Predictions of a model fitted to DFT (not first-principles results)

Calculations on I4/mmm Ba₂ZnN₂ (001) covered by Fm-3m La (111) with ML-r²SCAN+rVV10 yield a shortest distance across the interface of 2.3 Å. Calculations on Pb6H5O3PSn (space group Cc) with ML-r²SCAN+SOC yield a valence-band spin splitting of 22.0 meV.